Estimates for ideal, clean interfaces

a TbMg(100) (Pm3̄m)/In(101) (I4/mmm) stack was studied in ML-r²SCAN+rVV10, where its ideal work of separation (W_sep) equals 2.27 J/m².

a Sc₃InN(100) (Pm3̄m)/Zr₉S₂(001) (I4₁/amd) stack was studied in ML-r²SCAN+rVV10, where its ideal work of separation (W_sep) equals 2.73 J/m².

P-3m1 Ti2O(0001) on I4/mcm TiSb2(112) was studied in ML-r²SCAN+rVV10, where its ideal work of separation (W_sep) equals 3.27 J/m².

a BaMg₂Sb₂(0001) (P3̄m1)/Sr₂Ge(010) (Pnma) stack was studied in ML-r²SCAN+rVV10, where its ideal work of separation (W_sep) equals 1.09 J/m².

Within ML-r²SCAN+rVV10, W-terminated WC(0001) covered by AgMg(110) (remark: this method has passed no lab check, and failed one on pairs that react) is found to have a separation work of 3.14 J/m².

Within ML-r²SCAN+rVV10, a BaH₂(100) (Pnma)/PbTiO₃(100) (P4mm) stack is found to have an ideal work of separation (W_sep) of 1.86 J/m².

Within ML-r²SCAN+rVV10, an YAg(111) (Pm3̄m)/MgPd(111) (Pm3̄m) stack is found to have an ideal work of separation (W_sep) of 2.87 J/m².

Within ML-r²SCAN+rVV10, a ThRh₃(111) (Pm3̄m)/TeO₂(100) (P4₁2₁2) stack (remark: this method failed a lab check: work of separation) is found to have an ideal work of separation (W_sep) of 2.49 J/m².

a Nb₂₁S₈(110) (I4/m)/In(101) (I4/mmm) stack was studied in ML-r²SCAN+rVV10, where its ideal work of separation (W_sep) equals 2.95 J/m².

P4/mmm TiAl(001) on I-42d CaGeN2(001) was studied in ML-r²SCAN+rVV10 (remark: this method failed a lab check: work of separation), where its ideal work of separation (W_sep) equals 4.44 J/m².

a LaPd₃(110) (Pm3̄m)/AlInAs₂(001) (P4̄m2) [zincblende (100)] stack was studied in ML-r²SCAN+rVV10 (remark: this method failed a lab check: work of separation), where its ideal work of separation (W_sep) equals 2.08 J/m².

Im-3m W(110) on Pm-3m TlBr(110) was studied in ML-r²SCAN+rVV10 (remark: this method failed a lab check: work of separation), where its ideal work of separation (W_sep) equals 1.13 J/m².

OsB₂(210) covered by CuZn(110) was studied in ML-r²SCAN+rVV10 (remark: this method has passed no lab check, and failed one on pairs that react), where its separation work equals 2.91 J/m².

a LaPd₃(100) (Pm3̄m)/TaO₂(100) (P4₂/mnm) stack was studied in ML-r²SCAN+rVV10, where its ideal work of separation (W_sep) equals 1.43 J/m².

MoN(101̄0) covered by Ca(111) was studied in ML-r²SCAN+rVV10 (remark: this method has passed no lab check, and failed one on pairs that react), where its separation work equals 2.35 J/m².

P63/mmc Hf(0001) on P4/nmm Bi2OS2(001) was studied in ML-r²SCAN+rVV10 (remark: this method failed a lab check: work of separation), where its ideal work of separation (W_sep) equals 3.17 J/m².